Surrogate-model predictions

anatase (titanium dioxide), Na–C defect pair (Na_Ti–C_i); ML-predicted HSE06 (remark: shallow levels aren't counted); transition level ε(2-/1-) measured from the VBM: 3.63 eV
diamond cubic Si (Fd-3m), interstitial Cl next to interstitial Cu; ML-predicted HSE06; E_bind (positive = bound) for Cl_i• + Cu_i• ⇌ (Cl_i-Cu_i)••: -0.06 eV
3C-silicon carbide (F-43m), migration of the Cr interstitial, charge state 0; ML-predicted r²SCAN; migration barrier: 3.28 eV
zinc-blende SiGe (F-43m), vacancy–Be defect pair (V_Si–Be_i), long-range-ordered alloy; ML-predicted HSE06; E_bind (positive = bound) for V_Si′′ + Be_i× ⇌ (V_Si-Be_i)′′: 2.03 eV
zinc-blende boron nitride, C–Ga defect pair (CB–GaB); ML-predicted HSE06; E_bind (positive = bound) for Fermi energy at the conduction band edge: 0.67 eV
zircon-type hafnium silicate, Ni–Sr defect pair (NiHf–SrSi); estimated HSE06 (remark: shallow levels aren't counted); transition level ε(0/1+) measured from the VBM: 0.99 eV
bixbyite yttria (Ia-3), migration of the P interstitial, charge state -1; estimated r²SCAN; migration barrier: 1.43 eV
low quartz (silica), Re–Zr defect pair (ReSi–ZrSi); ML-HSE06; E_bind (positive = bound) for Re_Si••• + Zr_Si× ⇌ (Re_Si-Zr_Si)•••: 0.12 eV